Compound & Space group & Case & Method & Remark & Charge-state transition level (+/0) referenced to the VBM [eV] \\
\hline
orthorhombic Zn2MgO3 & Imm2 & O_i center & ML-r2SCAN with HSE06 band edges & further charges may be stable & 0.67 \\
tetragonal Be20PoS19 & I-4 & Be_i center & ML-r2SCAN with HSE06 band edges & further charges may be stable & 2.75 \\
rhombohedral Sr3PbS4 & R-3m & Sr_Pb center & ML-r2SCAN with HSE06 band edges & further charges may be stable & 0.08 \\
cubic Ba2AgSb & Fm-3m & Nb_Sb center & ML-hybrid DFT (HSE06) & further charges may be stable & 0.11 \\
Nd2Tc2O7 & Fd-3m & interstitial H & ML-hybrid DFT (HSE06) & further charges may be stable; 4f levels left out & 2.14 \\
orthorhombic bismuth orthovanadate & - & Li_i center & ML-r2SCAN with HSE06 band edges & further charges may be stable & 2.87 \\
orthorhombic MgHgSnS4 & Imma & N_S center & ML-hybrid DFT (HSE06) & further charges may be stable & 0.57 \\
tetragonal U2Ni2GaBi & I-42d & V_Bi center & ML-r2SCAN with HSE06 band edges & further charges may be stable & 0.36 \\